Neural-network predictions for possibly hypothetical materials (not calculations):

At the ML-r2SCAN+rVV10 with HSE06 band edges level, the BiOF(001)/TlInSe2(100) heterointerface, lattice match 2 shows a valence band offset Ev(film) − Ev(substrate) of -2.25 eV.

According to ML-r2SCAN+rVV10 with HSE06 band edges, the Mg3P2O8(011)/ZnWO4(110) heterointerface has a valence band offset Ev(film) − Ev(substrate) of 0.15 eV.